Surrogate-model predictions

crystal	method	remark	result
TiS₂ (0001)/MnTe (101̄0)	ML-predicted r²SCAN+rVV10	-	work of separation per unit area 0.26 J/m2
NbTe₄ (111)/Pt (111)	ML-predicted r²SCAN+rVV10	-	work of separation per unit area 2.1 J/m2
Mo₃B₂ (110)/Ar (111)	ML-predicted r²SCAN+rVV10	this method failed a lab check: work of separation	work of separation per unit area 0.3 J/m2
Ni₃P (110)/YPd₃ (100)	ML-predicted r²SCAN+rVV10	-	work of separation per unit area 2.96 J/m2
FeAl₃Si₂ (110)/YNiSb (100)	ML-predicted r²SCAN+rVV10	this method failed a lab check: work of separation	work of separation per unit area 2.33 J/m2
KNiF₃ (100)/Gd₃BiO₃ (100)	ML-predicted r²SCAN+rVV10	-	work of separation per unit area 0.99 J/m2
TlAlF₄ (001)/SiO₂ (001) [P4₁2₁2]	ML-predicted r²SCAN+rVV10	-	work of separation per unit area 0.89 J/m2
Pt₂B (0001)/Hf₃AlN (001)	ML-predicted r²SCAN+rVV10	-	work of separation per unit area 4.36 J/m2
Fm-3m YPo(100) on I4/m Nb4N5(100)	ML-predicted r²SCAN+rVV10	-	work of separation per unit area 2.28 J/m2
aluminium diboride-type MgB₂ (101̄1)/Co (0001) interface	ML-predicted r²SCAN+rVV10	this method has passed no lab check, and failed one on pairs that react	interface separation energy 3.96 J/m2
CdAs₂O₆ (101̄1)/BaZnOS (110)	ML-predicted r²SCAN+rVV10	-	work of separation per unit area 1.02 J/m2
Cu (110)/InGaP₂ (100) [zincblende (110)]	ML-predicted r²SCAN+rVV10	this method failed a lab check: work of separation	work of separation per unit area 1.79 J/m2
Cr (110)/ZrTe (112̄0)	ML-predicted r²SCAN+rVV10	-	work of separation per unit area 2.31 J/m2
TaAs (101)/SrBiO₃ (101̄)	ML-predicted r²SCAN+rVV10	this method failed a lab check: work of separation	work of separation per unit area 2.94 J/m2
KF (100)/RuAs₂ (010)	ML-predicted r²SCAN+rVV10	-	work of separation per unit area 0.24 J/m2
Pm-3n Nb3Sn(111) on Fm-3m InTe(111)	ML-predicted r²SCAN+rVV10	-	work of separation per unit area 2.52 J/m2